According to ML-HSE06 hybrid DFT, Ba2MnZnTe5 [Cmc2_1, orthorhombic] has a predicted band gap of 0.00 eV. According to ML-HSE06 hybrid DFT, SbClF2 [Cmc2_1, orthorhombic] has a predicted band gap of 5.30 eV. According to ML-HSE06 hybrid DFT, Li4ZnGe2Te2Se5 [P1, triclinic] has a predicted band gap of 2.46 eV. At the ML-HSE06 hybrid DFT level, Y2Si(PO4)2(P2O7) [P2_12_12, orthorhombic] shows a predicted band gap of 7.36 eV. At the ML-HSE06 hybrid DFT level, Tl2GaSnGe2Cl9 [P-42m, tetragonal] shows a predicted band gap of 3.04 eV. According to ML-HSE06 hybrid DFT, Sr5Li2Co2N5 [Pmma] has a predicted band gap of 1.41 eV. According to ML-HSE06 hybrid DFT, Cs2CuScS4 [Cmc2_1, orthorhombic] has a predicted band gap of 0.92 eV. At the ML-HSE06 hybrid DFT level, CuNO4 [Cc] shows a predicted band gap of 2.25 eV. At the ML-HSE06 hybrid DFT level, CaCu2SiO3S [Cm, monoclinic] shows a predicted band gap of 2.85 eV. At the ML-HSE06 hybrid DFT level, AgMgScTe3 [Cm, monoclinic] shows a predicted band gap of 1.32 eV. At the ML-HSE06 hybrid DFT level, Ti3CAsN [P-3m1] shows a predicted band gap of 0.00 eV. At the ML-HSE06 hybrid DFT level, CrRhTe4 [P2/m] shows a predicted band gap of 0.00 eV.